A fitted model's guesses for materials that may not exist (not simulated directly):

[ML-r2SCAN meta-GGA] orthorhombic Ir₂Ni₆NdBa₂ in Pmn2₁, orthorhombic, (010) surface: γ_surf = 0.8 J m-2
[ML-HSE06 hybrid DFT] monoclinic Li₂Ba₃O₈ in C2/m, monoclinic: estimated energy band gap = 4.1 eV
[ML-r2SCAN meta-GGA] orthorhombic ordered Ba₁.₅Ca₁.₅MoN₄ in Pbcm, orthorhombic: εs = 17
[ML-r2SCAN+rVV10] tetragonal V₅Si₃(110) on top of PbFCl-type NdOCl(001) (remark: this method failed a lab check): separation work = 0.8 J m-2
[ML-r2SCAN meta-GGA] orthorhombic GaBa₂Si in Amm2, orthorhombic, (100) surface: workfunction = 2.0 eV
[ML-r2SCAN+rVV10] cubic GdKFr₂I₆ in Fm-3m, cubic: effective mass of holes = 1.6 m_e
[ML-r2SCAN with HSE06's shift] amorphous Zr88Bi12 oxide (remark: a learned potential made the glass; this method failed a lab check): estimated optical band gap Eg from the Tauc plot = 4.5 eV
[ML-r2SCAN meta-GGA] glassy Sc₁₉.₅Y₁₄.₈Si₈O₃₈.₁N₁₉.₆ (remark: a learned potential made the glass): energy of formation = -2.8 eV/atom
[ML-r2SCAN meta-GGA] DyCrB4 in Pbam: bulk resistivity at room temperature = 49 micro-ohm cm
[ML-r2SCAN+rVV10] tetragonal SrHCl(001) on top of tetragonal Ba₂ZrO₄(001) (remark: this method failed a lab check): separation work = 0.3 J m-2
[ML-HSE06 on a learned potential's paths] CdGaPSe in R3m, Cd migration by the vacancy mechanism, charge: 2, path: the easiest: barrier height for migration = 0.8 eV
[ML-r2SCAN+rVV10] glassy SiC₀.₄₄₇N₁.₁₈₄ (density 2.666 g/cm³) (remark: a learned potential made the glass): formation energy E_f = -0.6 eV/atom
[ML-r2SCAN+U] rhombohedral ZnGaTiP₃O₁₂ in R3c, rhombohedral: estimated energy band gap = 3.2 eV
[ML-r2SCAN meta-GGA] hexagonal InNiLa₃S₇ in P6₃, hexagonal, (10-10) surface, from the bulk band edges: E_vac − E_VBM = 5.7 eV
[ML-r2SCAN+rVV10] KBa2MgMn4As5 in P3: estimated energy band gap = 0.8 eV
[ML-r2SCAN+rVV10] Sr2YInTe5 in Cmc21: effective mass of holes = 0.7 m_e
[ML-DFT (PBEsol)] orthorhombic BiTi₆Sb in Amm2, orthorhombic: elastic shear modulus = 45 GPa
[ML-r2SCAN with HSE06 band edges] hexagonal Hf₃Sr₄O₁₀ in P6₃/mcm, hexagonal, Y incorporated on the Hf sublattice (Y_Hf) (remark: further charges may be stable): charge-state transition level (-/0) referenced to the VBM = 1.1 eV
[ML-r2SCAN on a learned potential's paths] ZrCo5Si3 in P63/m, Zr migration by the vacancy mechanism, path: the easiest: barrier height for migration = 2.7 eV
[ML-r2SCAN+rVV10, from the Fermi surface] hexagonal Cu₂BiTe₂ in P6₃/mmc, hexagonal: ⟨ωp⟩ = 3.7 eV
[ML-r2SCAN meta-GGA] Ag4P2O5 in Pnna, (101) surface: E_vac − E_VBM = 5.6 eV
[ML-r2SCAN meta-GGA] tetragonal VN₂ in I4/mmm, tetragonal: estimated energy band gap = 0.0 eV
[ML-r2SCAN+rVV10] monoclinic GaAuBa₂N in P2₁/m, monoclinic, (10-1) surface: workfunction = 2.4 eV
[ML-r2SCAN+rVV10] glassy lanthanum-hydrogen (85 at.% La and 15 at.% H, density 2.102 g/cm³) (remark: a learned potential made the glass): formation energy E_f = -0.1 eV/atom
[ML-r2SCAN+rVV10 with HSE06 band edges] R-3m RbLaO2(10-14) on P42/mnm SnO2(110): VBM of RbLaO₂ relative to SnO₂ = 2.0 eV
[ML-r2SCAN with HSE06's shift] glassy Si₂₈.₄Ta₄.₂O₆₇.₄ (remark: a learned potential made the glass; this method failed a lab check): estimated optical band gap Eg from the Tauc plot = 5.8 eV
[ML-r2SCAN meta-GGA] tetragonal Pt₄₂Cr₃Mn₁₁Ta₂Sc₂ in P4/mmm, tetragonal: plasma energy = 3.4 eV
[ML-r2SCAN+rVV10 with HSE06 band edges] orthorhombic ScGe₂(010) deposited on orthorhombic Ba₂ZnAs₂(110) (remark: this method failed a lab check): n-type SBH = 0.7 eV
[ML-r2SCAN+U and PBEsol+U] MnNaSi₂O₆ pyroxene: εs = 8
[ML-r2SCAN+rVV10 with HSE06 band edges] Pt(001) on LaGaO3(100) (orthorhombic perovskite structure): n-type SBH = 2.7 eV
[ML-r2SCAN with HSE06's shift] amorphous Ge36Te53Ag11 (remark: a learned potential made the glass; this method failed a lab check): estimated optical band gap Eg from the Tauc plot = 0.3 eV
[ML-r2SCAN meta-GGA] orthorhombic Th₂LaLiN₄ in Pmmn, orthorhombic: electron band mass = 0.5 m_e